These notes report only estimates from a machine-learned model of what the named methods would give, not calculations or measurements. Some random noise has been added.

For a complex of an oxygen vacancy defect and a substitutional bismuth impurity at the indium site in bixbyite indium oxide, the association energy (> 0 is attractive) for neutral pair from neutral constituents at the ML-predicted HSE06 hybrid DFT level of theory is 1.2 eV.
Our ML-predicted HSE06 hybrid DFT estimate of the E_bind (> 0 is attractive) for neutral pair from neutral constituents for a complex of a Te substitutional on P and a C substitutional on P in zinc-blende indium phosphide (F-43m) is 1.2 eV.
Question: For a substitutional Fe impurity at the Si site paired with the Cu interstitial in sinoite (Si2N2O), what is the binding energy of the complex for neutral defects (positive if bound) in ML-predicted HSE06 hybrid DFT? Answer: about 5.1 eV.
Property: complex binding energy for neutral defects (positive if bound); system: the sodium–tungsten complex (Na(i)–W(i)) in HfZrO4 (hafnium zirconate) (Pc, No. 7, chemically ordered alloy); ML-predicted HSE06 hybrid DFT value: 0.82 eV.
Turning to Ag on Ge's site next to C on O's site in rutile GeO2 (P42/mnm), the ML-predicted HSE06 hybrid DFT binding energy of the complex (positive means attraction) for neutral defects amounts to about 1.4 eV.
Entry for Ga on Ti's site next to Hf on Ti's site in rutile TiO2 (P42/mnm): ML-predicted HSE06 hybrid DFT binding energy E<sub>b</sub> (positive means attraction) for neutral defects = 1.0 eV.
The ML-predicted HSE06 hybrid DFT number for the binding energy (neutral pair from neutral constituents, > 0 is attractive) of a vacancy of O next to Ge on Si's site in HfSiO4 (I41/amd) is 1.6 eV.
Method: ML-predicted HSE06 hybrid DFT; property: Eb (isolated defects minus complex) for neutral defects; structure: an O–Cr defect pair (O_As–Cr_i) in zinc-blende boron arsenide; value: 2.4 eV.
Going by ML-predicted HSE06 hybrid DFT, the binding energy (positive if they attract) (between neutral defects) for the V_Zn–Al_i complex in monoclinic IGZO (P2/m, ordered alloy structure) should be about 7.8 eV.
The ML-predicted HSE06 hybrid DFT binding energy (positive if they attract) (between neutral defects) for a defect pair of Te substituting for P and Mo substituting for In in ZB InP is 0.1 eV.
The ML-predicted HSE06 hybrid DFT data give the defect binding energy (pair and separate parts all uncharged, positive means bound) for the Co_Mo substitutional defect immediately neighbouring the fluorine adatom in 1L MoSe2 as 2.1 eV.
ML-predicted HSE06 hybrid DFT | an O atom occupying a S lattice site adjacent to a C atom occupying a S lattice site in 2H-MoS2 | complex binding energy (energy released on pairing) for neutral pair from neutral constituents | about -0.3 eV
Note that the ML-predicted HSE06 hybrid DFT pair binding energy for neutral defects (positive = bound) for a defect pair of the B vacancy and Cu incorporated on the B sublattice in zinc-blende boron nitride is about 1.55 eV.
The pair binding energy (neutral pair from neutral constituents, positive means attraction) obtained with ML-predicted HSE06 hybrid DFT for a defect pair of an antimony substitutional on phosphorus and a sulfur substitutional on phosphorus in zinc-blende gallium phosphide is 0.17 eV.
With the ML-predicted HSE06 hybrid DFT functional, the pair binding energy (positive means attraction) for neutral pair from neutral constituents for the complex formed by a chromium-for-boron substitution and interstitial sodium (Cr_{B}–Na_{i}) in c-BN works out to about 1.61 eV.
[ML-predicted HSE06 hybrid DFT] The E_bind for neutral pair from neutral constituents (energy released on pairing) for the chlorine–calcium complex (ClO–CaIn) in bixbyite indium(III) oxide is 2.5 eV.
The short answer is that the ML-predicted HSE06 hybrid DFT complex binding energy for neutral defects (positive means attraction) for the Cr-Ru pair (Cr_i–Ru_i) in quartz-type germanium(IV) oxide is 2.66 eV.
ML-predicted HSE06 hybrid DFT | In on Sr's site next to interstitial Zn in tetragonal SrTiO3 (I4/mcm) | E_bind (positive means attraction) for neutral pair from neutral constituents | about 2.79 eV
